Machine-learning estimates, not calculations

ML-estimated HSE06 gives Ta on Ga's site next to a vacancy of O in β-Ga2O3 (space group C2/m) (remark: shallow levels aren't counted) a ε(+4/+2) measured down from the conduction band edge of 1.97 eV.

estimated HSE06 predicts that a complex of an yttrium atom occupying a boron site and interstitial cobalt in bulk hexagonal BN (remark: shallow levels aren't counted) has an energy of the +1/0 transition below the conduction band bottom of 1.78 eV.